Surrogate-model predictions for materials that may not exist

With ML-r²SCAN, we obtain for a neutral missing nitrogen atom in zirconium silver nitride (Zr3AgN) (Cmcm) (N-rich) a defect formation enthalpy ΔHf of 4.75 eV.